Estimates, from a fitted model

Columns: ML-estimated formation enthalpy [eV/atom]; ML-estimated Young's modulus [GPa]; ML-estimated point of fusion [kelvin]; ML-estimated compression modulus [gigapascals]; ML-estimated thermal conductivity [W/(m K)]
Nd3B3CO11 is -3.13 133 1630 120 1.88
S3As7 is -0.11 25.8 616 14 2.25
Nd4CoSb12 is -0.70 89 1331 67 7.1
HfAl6 is -0.24 150 1367 100 32.5
Na2MgF4 is -3.41 78 1184 58 4.94
Si6O is -0.42 143 1339 90 11.7
FeNO4 is -0.79 58 750 40 4.16
Ti3Co4O3 is -1.54 226 1821 210 5.3
KH2ClO is -1.50 23.0 571 18 1.43
Cs2RbTbBr6 is -2.17 17.1 1096 14 0.498
YGd is -0.09 58 1532 40 9.1
K3LaF6 is -3.56 40.8 1242 34 1.82
GdBiO3 is -2.51 108 1687 90 1.47
Li3Ti2 is 0.07 36.8 822 36 20.5
Si2VSn is -0.19 183 1329 110 15.8
Nb0.68Ta0.32 is -0.04 115 2766 180 40.8
NBr3 is 0.20 13.0 249 8.0 1.33
HfSO5 is -2.51 121 1569 90 5.5
CeSn2O6 is -2.53 195 1896 160 8.2
ZnSeCl4 is -0.86 17.6 471 14 1.04
GdTi2 (Fd-3m) is -0.05 76 1584 72 10.0
Ag3AsO3 (R3c) is -0.72 32.4 814 46 0.69
Te4BiP3Cl28 is -0.70 14.6 408 11 0.70
SrCo3Br8 is -1.10 21.3 787 17 1.10
Nb3H is -0.10 158 1736 180 24.6
Cs2Al2Se3O10 is -1.95 58 1029 35 1.59
YMg3 is -0.14 65 1078 44 41.1
ScI3 is -1.40 23.5 1009 14 1.24
Sc3Zr2Sb3 is -0.98 120 2131 80 13.7
Ca0.15Mn0.85As0.968 is -0.47 101 1269 59 2.36
BaNbN2 is -1.24 147 2057 120 9.8
Mg3In2Se6 is -1.05 40.8 1274 39 2.08